{"compound": "ZrTe3Pd12", "space_group": "P4/mmm", "method": "ML-r²SCAN", "spectral position of the reflectivity minimum [nm]": 581}
{"compound": "C5 Ca3 Co2", "space_group": "Amm2", "method": "ML-r²SCAN+rVV10", "spectral position of the reflectivity minimum [nm]": 544}
{"compound": "As2 Ru1 Ti6", "space_group": "Pmmm", "method": "ML-r²SCAN", "spectral position of the reflectivity minimum [nm]": 441}
{"compound": "Ti8N4Sn", "space_group": "C2/m", "method": "ML-r²SCAN", "spectral position of the reflectivity minimum [nm]": 493}
{"compound": "SrCa3Zn4", "space_group": "P4/mmm", "method": "ML-r²SCAN", "spectral position of the reflectivity minimum [nm]": 658}
{"compound": "Au5 Ba3 O2 Pd1 Sn2", "space_group": "C2/m", "method": "ML-r²SCAN", "spectral position of the reflectivity minimum [nm]": 496}
{"compound": "Ge2 Pd1 Sr1 Zn1", "space_group": "I4mm", "method": "ML-r²SCAN", "spectral position of the reflectivity minimum [nm]": 494}
{"compound": "As1 Ga4 Ni2 Sb2 Y3", "space_group": "Cmcm", "method": "ML-r²SCAN", "spectral position of the reflectivity minimum [nm]": 466}
{"compound": "B2 C2 Ni2 Y3", "space_group": "P2₁/c", "method": "ML-r²SCAN", "spectral position of the reflectivity minimum [nm]": 548}
{"compound": "Ir3 Li1 Ru3 Sc2 Ta1", "space_group": "P4mm", "method": "ML-r²SCAN", "spectral position of the reflectivity minimum [nm]": 460}
{"compound": "H2 Li2 Pr1 Pt1 Zn3", "space_group": "I4̄m2", "method": "ML-r²SCAN", "spectral position of the reflectivity minimum [nm]": 459}
{"compound": "Fe1 Ga1 Hf1 Pt1", "space_group": "F4̄3m", "method": "ML-r²SCAN", "spectral position of the reflectivity minimum [nm]": 551}
{"compound": "S1 Si3 Th4", "space_group": "I4/mmm", "method": "ML-r²SCAN", "spectral position of the reflectivity minimum [nm]": 599}
{"compound": "Au1 Rh2 Zr1", "space_group": "P4/mmm", "method": "ML-r²SCAN", "spectral position of the reflectivity minimum [nm]": 596}
{"compound": "Al5 Au5 Pd5 Ru1 Sr1", "space_group": "I4̄3m", "method": "ML-r²SCAN", "spectral position of the reflectivity minimum [nm]": 478}
{"compound": "As1 Ga1 N2 Nb4", "space_group": "P6̄m2", "method": "ML-r²SCAN", "spectral position of the reflectivity minimum [nm]": 596}
{"compound": "Ca3 Li1 Ti5", "space_group": "P6₃/mcm", "method": "ML-r²SCAN", "spectral position of the reflectivity minimum [nm]": 509}
{"compound": "Ir1 Ni2 Sc2", "space_group": "Immm", "method": "ML-r²SCAN", "spectral position of the reflectivity minimum [nm]": 508}
{"compound": "SrPtGe2Mo", "space_group": "I4mm", "method": "ML-r²SCAN", "spectral position of the reflectivity minimum [nm]": 511}
{"compound": "Au4 Cu1 Ge8 H4 N4 Ni1", "space_group": "P4₂/mmc", "method": "ML-r²SCAN+rVV10", "spectral position of the reflectivity minimum [nm]": 487}
{"compound": "Al4 Ca2 Si2 V1", "space_group": "I4/mmm", "method": "ML-r²SCAN", "spectral position of the reflectivity minimum [nm]": 523}
{"compound": "Ir1 Mg2 O2 Zr2", "space_group": "Fd3̄m", "method": "ML-r²SCAN", "spectral position of the reflectivity minimum [nm]": 535}
{"compound": "Cu18 Ni1 Pd13", "space_group": "P3̄m1", "method": "ML-r²SCAN", "spectral position of the reflectivity minimum [nm]": 494}
{"compound": "Ag5 Ba2 Ga14 Nb4 Sn1", "space_group": "P4̄m2", "method": "ML-r²SCAN", "spectral position of the reflectivity minimum [nm]": 554}
{"compound": "Lu2 S1 Se1", "space_group": "I4/m", "method": "ML-r²SCAN+rVV10", "spectral position of the reflectivity minimum [nm]": 402}
{"compound": "Al13 Fe3", "space_group": "R3c", "method": "ML-r²SCAN", "spectral position of the reflectivity minimum [nm]": 533}
{"compound": "BiZr4S8", "space_group": "R-3m", "method": "ML-r²SCAN", "spectral position of the reflectivity minimum [nm]": 587}
{"compound": "La2Ni4Ba3Pd", "space_group": "P-4m2", "method": "ML-r²SCAN", "spectral position of the reflectivity minimum [nm]": 533}
{"compound": "Ba1 In1 Pd2", "space_group": "P6₃/mmc", "method": "ML-r²SCAN", "spectral position of the reflectivity minimum [nm]": 481}
{"compound": "As2 Ni4 U1", "space_group": "P4₂/mnm", "method": "ML-r²SCAN", "spectral position of the reflectivity minimum [nm]": 455}
{"compound": "Ag2 Au1 Ba1 Zn1", "space_group": "Imm2", "method": "ML-r²SCAN", "spectral position of the reflectivity minimum [nm]": 595}
{"compound": "Ac1 Te1", "space_group": "P6₃/mmc", "method": "ML-r²SCAN+rVV10", "spectral position of the reflectivity minimum [nm]": 520}